Predictions of a model fitted to DFT for real and hypothetical materials.

When K3BiCl6 (P21/c) is calculated with ML-r2SCAN + SOC, the valence-band spin-splitting coefficient α is 0.000 eV Å.
When Ba2Pd(OLi)6 (P21/c) is calculated with ML-r2SCAN + SOC, the valence-band spin-splitting coefficient α is 0.000 eV Å.